Compound, Space group, Method, Wavenumber of the most intense infrared band [1/cm]
AgInTeS, No. 9, ML-r²SCAN+rVV10 and r²SCAN, 305
As4Se2S3, No. 15, ML-r²SCAN+rVV10 and r²SCAN, 277